To the reader: each result here is what a machine-learned model estimates the named functional would give, not a calculation or measurement. Some random noise has been added.

The energy of segregation (dopant at the optimal interface site minus dopant in the semiconductor) that estimated r2SCAN assigns to the Sc interstitial where Ru meets Si(111) (remark: an idealized interface) is about -2.1 eV.
As for Sb occupying one Si site where YPb<sub>2</sub> (relaxed from COD 1523371) meets SiGe(110) (remark: an idealized interface), the interface segregation energy (referenced to the dopant inside the semiconductor, negative if the best interface site attracts it) with estimated r2SCAN comes out at -1.3 eV.
The estimated r2SCAN functional places the interfacial dopant segregation energy for interstitial Mn at the interface between Fe<sub>3</sub>Si (D03) and SiGe(110) (remark: an idealized interface) at about -3.1 eV.
When the Na_i defect at the Y<sub>5</sub>Ge<sub>3</sub> (Mn5Si3 type)/Si(100) interface (remark: an idealized interface) is treated with estimated r2SCAN, the segregation energy (minimum dopant energy over interface sites minus its energy within the semiconductor) is 0.0 eV.
The segregation energy (best interface site versus semiconductor bulk, negative values favour pile-up) that estimated r2SCAN assigns to a single Co interstitial at the interface between HfTiO<sub>4</sub> and Si(100) (remark: an idealized interface; a learned potential made the glass) is -0.3 eV.
Estimated r2SCAN puts the segregation energy per dopant atom for an interstitial C atom sitting between the V<sub>3</sub>Si (A15) film and the Ge(110) surface (remark: an idealized interface) at -2.7 eV.
The dopant segregation energy (best interface site relative to the semiconductor interior, negative if the interface is preferred) obtained with estimated r2SCAN for In on a host lattice site where LaZn<sub>4</sub> (relaxed from COD 2018489) meets Si(100) (remark: an idealized interface) is -1.98 eV.
We consider an interface between Zr<sub>5</sub>Ge<sub>3</sub> and SiGe(100) containing substitutional Bi (remark: an idealized interface), for which the estimated r2SCAN segregation energy (best interface site versus semiconductor bulk, negative values favour pile-up) is -1.69 eV.
Within the estimated r2SCAN approximation, the segregation energy (best interface site versus semiconductor bulk, negative values favour pile-up) for the Nb/SiGe(110) heterointerface hosting substitutional Ga (remark: an idealized interface) takes the value about -0.6 eV.
For the interface segregation energy (lowest-energy interface site minus semiconductor bulk site) of a single Al interstitial in the interfacial region of Nb<sub>3</sub>Ga (relaxed from COD 1522559)/Si(111) (remark: an idealized interface), estimated r2SCAN yields -3.1 eV.
Modelling an interstitial Ag atom at the interface of Si(111) with an overlayer of Ni<sub>3</sub>Ge (Cu3Au type) (remark: an idealized interface) with estimated r2SCAN, one finds that the interfacial segregation energy is -1.5 eV.
Note that the estimated r2SCAN interface segregation energy (lowest-energy interface site minus semiconductor bulk site) for the Au_i defect located at the Si(100)/Hf<sub>5</sub>Ge<sub>3</sub> (Mn5Si3 type) boundary (remark: an idealized interface) is -2.84 eV.
With exchange and correlation described by estimated r2SCAN, the bulk-to-interface segregation energy for a single Nb interstitial located at the Ge(110)/ScSi boundary (remark: an idealized interface) is -3.33 eV.
Estimated r2SCAN | substitutional Al on the Si site at the interface that Si(111) forms with Pd (remark: an idealized interface) | interfacial dopant segregation energy | about -1.6 eV
For the vanadium interstitial at the interface between Os and Ge(100) (remark: an idealized interface), we find the estimated r2SCAN dopant segregation energy to be -3.4 eV.
